Machine-learning estimates, not calculations

A Hf atom occupying a Zr site next to In replacing a Zr atom in monoclinic ZrO2 [P21/c] was studied in ML-predicted HSE06 (remark: shallow levels aren't counted), where its transition level for 0/-1 relative to the VBM equals 0.57 eV.

Within estimated HSE06, a single Li interstitial directly beside an empty O lattice site in monoclinic HfO2 (remark: shallow levels aren't counted) is found to have a (0/-1) level measured from the valence band maximum of 5.16 eV.

Within ML-estimated HSE06, C on Al's site next to C on Al's site in θ-Al2O3 (remark: shallow levels aren't counted) is found to have a thermodynamic 0/-2 level above the valence band of 5.19 eV.

A complex of one Mn atom in place of a host Ga atom and one Zn atom in place of a host Ga atom at nearest-neighbour separation in beta-Ga2O3 [C2/m] was studied in ML-predicted HSE06 (remark: shallow levels aren't counted), where its energy of the +2/+1 transition above the valence band top equals 0.29 eV.